Surrogate-model predictions

## sinoite (Si2N2O), Mo_Si-Sc_Si associate
ML-estimated HSE06 results
binding energy ((Mo_Si–Sc_Si) (q = -2) formed from Mo_Si (q = -1) + Sc_Si (q = -1), positive means attraction): -0.4 eV

## m-ZrO2, Mo_Zr-O_i associate
ML-estimated HSE06 results
binding energy ((Mo_Zr–O_i) (q = -2) formed from Mo_Zr (q = 0) + O_i (q = -2), positive means attraction): 0.03 eV

## diamond cubic Si, Ag_Si-C_i associate
ML-HSE06 results
remark: shallow levels aren't counted
(0/1−) thermodynamic transition level above the valence band edge: 0.63 eV

## m-HfO2, K_Hf-Zr_Hf associate
surrogate HSE06 results
binding energy (Fermi level in the middle of the gap, positive means attraction): 0.07 eV

## wurtzite AlN, Al_N-Sr_Al associate
ML-predicted HSE06 results
binding energy (Fermi level at the valence band maximum, positive means attraction): 3.72 eV

## 3C-SiC (F-43m), diffusion of carbon-site lithium via carbon vacancies, charge state +1
ML-r2SCAN results
migration barrier: 4.79 eV

## θ-Al2O3 (C2/m), antimony interstitial migration, charge state 0
ML-estimated r2SCAN results
migration barrier: 0.28 eV

## beta-Ga2O3 (C2/m), Ca on Ga's site next to Te on O's site
ML-HSE06 results
remark: shallow levels aren't counted
(3+/1+) thermodynamic transition level above the valence band edge: 1.34 eV

## B4 ZnO, H_i-Ni_i associate
ML-predicted HSE06 results
binding energy ((H_i–Ni_i) (q = +1) formed from H_i (q = +1) + Ni_i (q = 0), positive means attraction): 0.25 eV

## anatase TiO2 (I41/amd), Cl on O's site next to interstitial Cr
surrogate HSE06 results
binding energy ((Cl_O–Cr_i) (q = +1) formed from Cl_O (q = +1) + Cr_i (q = 0), positive means attraction): 0.11 eV

## tungstenite (WS2) (P6_3/mmc), P_S-Zr_W associate
surrogate HSE06 results
binding energy ((P_S–Zr_W) (q = 0) formed from P_S (q = 0) + Zr_W (q = 0), positive means attraction): 0.37 eV

## h-BN (P63/mmc), Al on B's site next to Sb on B's site
estimated HSE06 results
binding energy ((Al_B–Sb_B) (q = -2) formed from Al_B (q = -1) + Sb_B (q = -1), positive means attraction): 0.95 eV

## wurtzite GaN (P63mc), interstitial Fe next to interstitial Ga
ML-estimated HSE06 results
binding energy ((Fe_i–Ga_i) (q = +5) formed from Fe_i (q = +2) + Ga_i (q = +3), positive means attraction): -1.76 eV

## α-quartz GeO2, Mg_Ge-N_O associate
surrogate HSE06 results
remark: shallow levels aren't counted
(1−/2−) thermodynamic transition level above the valence band edge: 3.99 eV

## ordered Hf0.5Zr0.5O2 (Pc), Mn_Zr-Sc_Hf associate, alloy in an ordered configuration
estimated HSE06 results
binding energy ((Mn_Zr–Sc_Hf) (q = -1) formed from Mn_Zr (q = 0) + Sc_Hf (q = -1), positive means attraction): 0.08 eV

## α-quartz SiO2 (P3_221), Va_Si-C_i associate
surrogate HSE06 results
binding energy ((Va_Si–C_i) (q = 0) formed from Va_Si (q = 0) + C_i (q = 0), positive means attraction): 6.48 eV